Estimated by a model fitted to DFT

ML-estimated HSE06 predicts that the Be_Al-H_i pair in α-Al2O3 (remark: shallow levels aren't counted) has a transition level above valence band (+1/0) of 0.63 eV.